crystal & functional & remark & result \\
\hline
In0.125Ga0.875As0.125Sb0.875/AlAs0.25Sb0.75 on InAs(001) & ML-HSE06 + spin-orbit coupling & this method failed a lab check & VBO (In$_{0.125}$Ga$_{0.875}$As$_{0.125}$Sb$_{0.875}$ − AlAs$_{0.25}$Sb$_{0.75}$) 0.53 eV \\
In$_{0.8125}$Ga$_{0.1875}$As/In$_{0.3125}$Ga$_{0.6875}$As heterostructure, pseudomorphic on InP(001) & ML-HSE06 + spin-orbit coupling & this method failed a lab check & VBO (In$_{0.8125}$Ga$_{0.1875}$As − In$_{0.3125}$Ga$_{0.6875}$As) 0.02 eV \\
ZnSe/MgSe heterostructure, pseudomorphic on ZnTe(001) & ML-HSE06 + spin-orbit coupling & this method failed a lab check & VBO (ZnSe − MgSe) 1.02 eV \\
In0.9375Al0.0625As/AlSb on In0.1875Al0.8125Sb(001) & ML-HSE06 + spin-orbit coupling & this method failed a lab check & VBO (In$_{0.9375}$Al$_{0.0625}$As − AlSb) -0.08 eV \\
MgS/In$_{0.5625}$Ga$_{0.4375}$P heterostructure, pseudomorphic on GaAs(001) & ML-HSE06 + spin-orbit coupling & this method failed a lab check & VBO (MgS − In$_{0.5625}$Ga$_{0.4375}$P) -2.09 eV \\
In$_{0.125}$Ga$_{0.875}$As$_{0.75}$Sb$_{0.25}$/In$_{0.6875}$Al$_{0.3125}$As heterostructure, pseudomorphic on InP(110) & ML-HSE06 + spin-orbit coupling & this method failed a lab check & VBO (In$_{0.125}$Ga$_{0.875}$As$_{0.75}$Sb$_{0.25}$ − In$_{0.6875}$Al$_{0.3125}$As) 0.36 eV \\
Zn$_{0.375}$Mg$_{0.625}$S/In$_{0.3125}$Al$_{0.6875}$As$_{0.125}$P$_{0.875}$ heterostructure, pseudomorphic on In$_{0.375}$Ga$_{0.625}$As(001) & ML-HSE06 + spin-orbit coupling & this method failed a lab check & VBO (Zn$_{0.375}$Mg$_{0.625}$S − In$_{0.3125}$Al$_{0.6875}$As$_{0.125}$P$_{0.875}$) -1.39 eV \\
Al$_{0.6875}$Ga$_{0.3125}$Sb/GaP$_{0.0625}$Sb$_{0.9375}$ heterostructure, pseudomorphic on ZnSe$_{0.9375}$Te$_{0.0625}$(110) & ML-HSE06 + spin-orbit coupling & this method failed a lab check & VBO (Al$_{0.6875}$Ga$_{0.3125}$Sb − GaP$_{0.0625}$Sb$_{0.9375}$) -0.21 eV \\
CdSe/In$_{0.25}$Al$_{0.75}$As$_{0.1875}$Sb$_{0.8125}$ heterostructure, pseudomorphic on InP(001) & ML-HSE06 + spin-orbit coupling & this method failed a lab check & VBO (CdSe − In$_{0.25}$Al$_{0.75}$As$_{0.1875}$Sb$_{0.8125}$) -1.29 eV \\
In$_{0.375}$Ga$_{0.625}$As/Zn$_{0.375}$Cd$_{0.5}$Mg$_{0.125}$Se heterostructure, pseudomorphic on In$_{0.6875}$Ga$_{0.3125}$As(001) & ML-HSE06 + spin-orbit coupling & this method failed a lab check & VBO (In$_{0.375}$Ga$_{0.625}$As − Zn$_{0.375}$Cd$_{0.5}$Mg$_{0.125}$Se) 0.99 eV \\
GaAs/Al$_{0.4375}$Ga$_{0.5625}$As$_{0.75}$Sb$_{0.25}$ heterostructure, pseudomorphic on GaAs(001) & ML-HSE06 + spin-orbit coupling & this method failed a lab check & VBO (GaAs − Al$_{0.4375}$Ga$_{0.5625}$As$_{0.75}$Sb$_{0.25}$) -0.18 eV \\
Al$_{0.5}$Ga$_{0.5}$As$_{0.5}$P$_{0.5}$/In$_{0.3125}$Ga$_{0.6875}$P heterostructure, pseudomorphic on GaAs(001) & ML-HSE06 + spin-orbit coupling & this method failed a lab check & VBO (Al$_{0.5}$Ga$_{0.5}$As$_{0.5}$P$_{0.5}$ − In$_{0.3125}$Ga$_{0.6875}$P) -0.03 eV \\
InAs$_{0.6875}$P$_{0.3125}$/Zn$_{0.125}$Mg$_{0.875}$Se heterostructure, pseudomorphic on InP(001) & ML-HSE06 + spin-orbit coupling & this method failed a lab check & VBO (InAs$_{0.6875}$P$_{0.3125}$ − Zn$_{0.125}$Mg$_{0.875}$Se) 1.65 eV \\
Si/Si0.15625Ge0.84375 on InP(001) & ML-HSE06 + spin-orbit coupling & this method failed a lab check & VBO (Si − Si$_{0.15625}$Ge$_{0.84375}$) -0.43 eV \\
Mg$_{0.25}$Zn$_{0.75}$O/In$_{0.0625}$Ga$_{0.9375}$N heterostructure, pseudomorphic on In$_{0.0625}$Ga$_{0.9375}$N(0001) & ML-HSE06 + spin-orbit coupling & this method failed a lab check & VBO (Mg$_{0.25}$Zn$_{0.75}$O − In$_{0.0625}$Ga$_{0.9375}$N) -0.19 eV \\
CdS$_{0.375}$Se$_{0.625}$/Hg$_{0.0625}$Cd$_{0.9375}$S$_{0.8125}$Se$_{0.0625}$Te$_{0.125}$ heterostructure, pseudomorphic on InP(001) & ML-HSE06 + spin-orbit coupling & this method failed a lab check & VBO (CdS$_{0.375}$Se$_{0.625}$ − Hg$_{0.0625}$Cd$_{0.9375}$S$_{0.8125}$Se$_{0.0625}$Te$_{0.125}$) -0.06 eV \\
GaAs0.125P0.5625Sb0.3125/Ge on Si0.75Ge0.25(001) & ML-HSE06 + spin-orbit coupling & this method failed a lab check & VBO (GaAs$_{0.125}$P$_{0.5625}$Sb$_{0.3125}$ − Ge) -0.34 eV \\
GaAs$_{0.9375}$P$_{0.0625}$/In$_{0.5}$Al$_{0.1875}$Ga$_{0.3125}$P heterostructure, pseudomorphic on GaAs$_{0.375}$P$_{0.625}$(001) & ML-HSE06 + spin-orbit coupling & this method failed a lab check & VBO (GaAs$_{0.9375}$P$_{0.0625}$ − In$_{0.5}$Al$_{0.1875}$Ga$_{0.3125}$P) 0.57 eV \\
In$_{0.375}$Al$_{0.625}$As$_{0.5}$P$_{0.5}$/Al$_{0.1875}$Ga$_{0.8125}$As$_{0.8125}$P$_{0.1875}$ heterostructure, pseudomorphic on GaAs(001) & ML-HSE06 + spin-orbit coupling & this method failed a lab check & VBO (In$_{0.375}$Al$_{0.625}$As$_{0.5}$P$_{0.5}$ − Al$_{0.1875}$Ga$_{0.8125}$As$_{0.8125}$P$_{0.1875}$) -0.34 eV \\
Al$_{0.375}$Ga$_{0.625}$P$_{0.0625}$Sb$_{0.9375}$/InAs$_{0.1875}$P$_{0.8125}$ heterostructure, pseudomorphic on InP(001) & ML-HSE06 + spin-orbit coupling & this method failed a lab check & VBO (Al$_{0.375}$Ga$_{0.625}$P$_{0.0625}$Sb$_{0.9375}$ − InAs$_{0.1875}$P$_{0.8125}$) 0.96 eV \\
In$_{0.25}$Ga$_{0.75}$As$_{0.1875}$Sb$_{0.8125}$/GaAs$_{0.3125}$Sb$_{0.6875}$ heterostructure, pseudomorphic on GaSb(001) & ML-HSE06 + spin-orbit coupling & this method failed a lab check & VBO (In$_{0.25}$Ga$_{0.75}$As$_{0.1875}$Sb$_{0.8125}$ − GaAs$_{0.3125}$Sb$_{0.6875}$) 0.00 eV \\
In0.3125Al0.6875As0.375Sb0.625/Al0.5625Ga0.4375As0.4375Sb0.5625 on GaSb(110) & ML-HSE06 + spin-orbit coupling & this method failed a lab check & VBO (In$_{0.3125}$Al$_{0.6875}$As$_{0.375}$Sb$_{0.625}$ − Al$_{0.5625}$Ga$_{0.4375}$As$_{0.4375}$Sb$_{0.5625}$) -0.09 eV \\
Si$_{0.96875}$Sn$_{0.03125}$/Si$_{0.25}$Ge$_{0.6875}$Sn$_{0.0625}$ heterostructure, pseudomorphic on Hg$_{0.25}$Mg$_{0.75}$S(110) & ML-HSE06 + spin-orbit coupling & this method failed a lab check & VBO (Si$_{0.96875}$Sn$_{0.03125}$ − Si$_{0.25}$Ge$_{0.6875}$Sn$_{0.0625}$) -0.43 eV \\
In0.5Ga0.5As0.5625Sb0.4375/Al0.75Ga0.25As on InP(001) & ML-HSE06 + spin-orbit coupling & this method failed a lab check & VBO (In$_{0.5}$Ga$_{0.5}$As$_{0.5625}$Sb$_{0.4375}$ − Al$_{0.75}$Ga$_{0.25}$As) 0.77 eV \\